Output of a DFT surrogate for known or invented materials (not calculations).

crystal	method	remark	formation energy per atom (ΔE_f) [eV atom⁻¹]
amorphous S-Ge-Sb (21 at.% Ge and 16 at.% Sb, balance S)	ML-r²SCAN+D3	a learned potential made the glass	-0.26
amorphous Si8Ge14Sb5Te73	ML-r²SCAN+D3	a learned potential made the glass	0.06